| Crystal | Functional | Remark | Elastic modulus [GPa] |
|---|---|---|---|
| melt-quenched amorphous Se0.36Sn0.29Ge0.21Te0.14 | ML-r2SCAN+rVV10 | a learned potential made the glass | 26.7 |